Machine-learning estimates, not calculations

ML-predicted r2SCAN+rVV10 run on Cu2MgSiSe4(110)/barium ditelluride (112) finished: ideal work of separation = 0.6 J m⁻²
ML-predicted r2SCAN+rVV10 run on ZrRu(110)/Pd3S(001) finished: ideal work of separation = 3.3 J m⁻²
ML-predicted r2SCAN+rVV10 run on HoHg(110)/praseodymium hexaboride (111) finished: ideal work of separation = 2.1 J m⁻²
ML-predicted r2SCAN+rVV10 run on CuBS2(103)/bismuth niobate (010) finished: ideal work of separation = 0.3 J m⁻²
ML-predicted r2SCAN+rVV10 run on Pm-3m CuAu3(110) on P-3m1 Ba3MgNb2O9(11-20) (remark: this method failed a lab check: work of separation) finished: ideal work of separation = 1.2 J m⁻²
ML-predicted r2SCAN+rVV10 run on La10Si8O3(10-10)/Cu2SnTe3(121) finished: ideal work of separation = 1.8 J m⁻²
ML-predicted r2SCAN+rVV10 run on MgAl2C2(10-11)/antimony triiodide (10-11) finished: ideal work of separation = 0.6 J m⁻²
ML-predicted r2SCAN+rVV10 run on gold(110)/Ba3Nb2O8(01-12) (remark: this method failed a lab check: work of separation) finished: ideal work of separation = 0.7 J m⁻²
ML-predicted r2SCAN+rVV10 run on Pm-3m LaSn3(100) on F-43m YNiBi(100) (remark: this method failed a lab check: work of separation) finished: ideal work of separation = 2.1 J m⁻²
ML-predicted r2SCAN+rVV10 run on Zr5Ge3(0001)/NdGa2(0001) finished: ideal work of separation = 2.8 J m⁻²
ML-predicted r2SCAN+rVV10 run on dihafnium silicide (211)/V2MoO8(010) (remark: this method failed a lab check: work of separation) finished: ideal work of separation = 3.9 J m⁻²
ML-predicted r2SCAN+rVV10 run on iridium(100)/Zr5Te6(10-11) finished: ideal work of separation = 3.1 J m⁻²
ML-predicted r2SCAN+rVV10 run on erbium(10-10)/barium orthoplumbate (001) (remark: this method failed a lab check: work of separation) finished: ideal work of separation = 3.3 J m⁻²
ML-predicted r2SCAN+rVV10 run on GeAsSe(001)/CaZnF4(001) finished: ideal work of separation = 0.4 J m⁻²
ML-predicted r2SCAN+rVV10 run on hexagonal cadmium sulfide (10-10)/potassium oxide (110) finished: ideal work of separation = 0.8 J m⁻²
ML-predicted r2SCAN+rVV10 run on pentamolybdenum trisilicide (101)/ditantalum nitride (10-10) finished: ideal work of separation = 4.9 J m⁻²
ML-predicted r2SCAN+rVV10 run on indium phosphide (111)B/cesium oxide (0001) finished: ideal work of separation = 0.4 J m⁻²
ML-predicted r2SCAN+rVV10 run on niobium diboride (11-20)/cesium azide (100) (remark: this method failed a lab check: work of separation) finished: ideal work of separation = 0.8 J m⁻²
ML-predicted r2SCAN+rVV10 run on Cu2MgSiSe4(010)/barium fluoride (111) finished: ideal work of separation = 0.3 J m⁻²
ML-predicted r2SCAN+rVV10 run on Bi4Se3(0001)/Hf3AlN(001) finished: ideal work of separation = 2.4 J m⁻²
ML-predicted r2SCAN+rVV10 run on Pd(001) on Ta3N5(110) (pseudobrookite structure) (remark: this method failed its lab check) finished: ideal work of separation = 2.2 J m⁻²
ML-predicted r2SCAN+rVV10 run on YPt2(110)/NdRhO3(100) (remark: this method failed a lab check: work of separation) finished: ideal work of separation = 3.5 J m⁻²
ML-predicted r2SCAN+rVV10 run on aluminum diboride (0001)/scandium diboride (0001) finished: ideal work of separation = 4.6 J m⁻²
ML-predicted r2SCAN+rVV10 run on Im-3m W(110) on C2/m Ga2O3(100) (remark: this method failed a lab check: work of separation) finished: ideal work of separation = 1.2 J m⁻²
ML-predicted r2SCAN+rVV10 run on Pnma PtSi(101) on Pm-3m VTc(111) finished: ideal work of separation = 4.2 J m⁻²
ML-predicted r2SCAN+rVV10 run on Pm-3m LaZn(110) on Cmc21 K2Se3(100) (remark: this method failed a lab check: work of separation) finished: ideal work of separation = 1.8 J m⁻²
ML-predicted r2SCAN+rVV10 run on ZrIr3(100)/TiIr3(110) finished: ideal work of separation = 5.7 J m⁻²
ML-predicted r2SCAN+rVV10 run on tantalum dioxide (100)/CoSn(20-21) finished: ideal work of separation = 1.4 J m⁻²
ML-predicted r2SCAN+rVV10 run on copper germanium telluride (121)/bismuth oxytelluride (112) (remark: this method failed a lab check: work of separation) finished: ideal work of separation = 0.6 J m⁻²
ML-predicted r2SCAN+rVV10 run on Cs2PtC2(10-10)/silicon(100) finished: ideal work of separation = 0.6 J m⁻²
ML-predicted r2SCAN+rVV10 run on YGa2(10-11)/iron rhodium (100) finished: ideal work of separation = 3 J m⁻²
ML-predicted r2SCAN+rVV10 run on Ti3InN(111)/bismuth niobate (010) (remark: this method failed a lab check: work of separation) finished: ideal work of separation = 2.2 J m⁻²